YCrNi₂ (Fm3̄m, cubic); ML-r²SCAN; resistivity at 300 K: 45 μΩ cm
Cu₃CaP (P4/nmm, tetragonal); ML-PBEsol+SOC; resistivity at 300 K: 18 μΩ cm
Ru2VGa (R3m); ML-PBEsol; resistivity at 300 K: 35 μΩ cm
SnP (Cmcm, orthorhombic); ML-PBEsol+SOC; resistivity at 300 K: 12 μΩ cm